Values estimated by a neural network for known or invented materials (not first-principles results):

ML-r2SCAN predicts that the Co_Fe + Fe_Co antisite pair in Sc$_2$Fe$_4$Co$_{11}$B$_5$ (Fm$\bar{3}$m, No. 225) (charge: 0) has an energy to exchange two nearby atoms of 0.2 eV. ML-r2SCAN gives CoGaAl$_2$O$_6$ (Pc, No. 7) a shear modulus of 145 GPa. ML-r2SCAN predicts that Hf$_{13}$Ta$_2$Sn$_2$W$_2$O$_{40}$ (P2$_1$2$_1$2$_1$, No. 19) has a bulk modulus of 196 GPa. ML-DD-r2SCANH with spin-orbit coupling predicts that Rb$_2$AgO(NO$_3$) (Pca2$_1$, No. 29) has an estimated band gap of 3.9 eV. ML-r2SCAN with HSE06 band edges predicts that Mg replacing Nd in NdB$_3$O$_6$ (neodymium metaborate) (Ibam, No. 72) (in the growth that favours it most) (remark: further charges may be stable) has a formation energy with Fermi level in mid gap of 1.4 eV. ML-r2SCAN+rVV10 predicts that Sn$_2$Pd$_3$RuSe$_2$S$_6$ (Cmmm, No. 65) has a plasma frequency of 1.3 eV. ML-r2SCAN gives BaTb2PdO5 (Pnma) (temperature: 300) a mean lattice thermal conductivity with one isotope of each element at 300 K by the Boltzmann equation in r2SCAN of 2.0 W/(m K). ML-r2SCAN+rVV10 with HSE06 band edges gives Ag(110) on an ilmenite-type CaSnO$_3$(01$\bar{1}$2) substrate (remark: this method failed a lab check) an electron barrier of 1.4 eV. ML-r2SCAN+rVV10 with HSE06 band edges gives Fm-3m RbI(100) on Pnma Bi2S3(100) a valence offset (film less substrate) of -0.2 eV. ML-r2SCAN with HSE06 band edges predicts that Tb replacing Nd in NdMoO$_4$Br (P$\bar{1}$, No. 2) (in the growth that favours it most) (remark: further charges may be stable) has a formation energy with Fermi level in mid gap of 0.5 eV. ML-PBEsol predicts that La2Ga3BN6 (P1) (remark: without LO-TO splitting) has a highest zone-center phonon of 1002 cm⁻¹. ML-r2SCAN+rVV10 with HSE06 band edges predicts that a H interstitial in BaZrS$_3$ (barium zirconium sulfide) (Pnma, No. 62) (in the growth that favours it most) (remark: further charges may be stable) has a formation energy with Fermi level in mid gap of 0.6 eV. ML-r2SCAN predicts that ScGa$_2$Zn (P4/mmm, No. 123) has an estimated band gap of 0.0 eV. ML-r2SCAN predicts that amorphous SiO2/HfO2 with an oxide layer of 75% Ce and 25% Yb (remark: a learned potential made the glass; this method failed a lab check; the HfO2 is largely crystalline) has a threshold shift of -0.41 V. ML-r2SCAN gives GaSi$_2$PPd$_9$ (F$\bar{4}$3m, No. 216) a shear modulus of 44 GPa. ML-r2SCAN gives the (121) surface of CaZr4O9 (I-4) a surface energy of 1.2 J/m².